Estimated by a model fitted to DFT

AgMg(110)–α-silicon nitride-type Si$_{3}$N$_{4}$(10$\bar{1}$0) interface / ML-estimated r2SCAN+rVV10 (remark: this method failed its lab check) / work of separation: 2.22 J/m²
HfMo$_{2}$(110) [Fd$\bar{3}$m]/TeO$_{3}$(01$\bar{1}$2) [R$\bar{3}$c] / ML-estimated r2SCAN+rVV10 (remark: this method failed a lab check: work of separation) / work of separation: 7.55 J/m²
Pm-3m TbHg(111) on Pm-3m PrB6(111) / ML-estimated r2SCAN+rVV10 / work of separation: 2.23 J/m²
R-3m KPrO2(10-14) on Pnma CaMnO3(010) / ML-estimated r2SCAN+rVV10 / work of separation: 2.27 J/m²
I4/m Ta4N5(100) on F-43m ScAuSn(110) / ML-estimated r2SCAN+rVV10 (remark: this method failed a lab check: work of separation) / work of separation: 2.16 J/m²
Mo$_{3}$Si(110) [Pm$\bar{3}$n]/NbIr(101) [P4/mmm] / ML-estimated r2SCAN+rVV10 / work of separation: 4.55 J/m²
Nb$_{2}$AlC(0001) [P6$_{3}$/mmc]/NbN(10$\bar{1}$1) [P$\bar{6}$m2] / ML-estimated r2SCAN+rVV10 / work of separation: 4.45 J/m²
Fm-3m PtIn2(111) on Fm-3m ZrB12(111) / ML-estimated r2SCAN+rVV10 / work of separation: 2.09 J/m²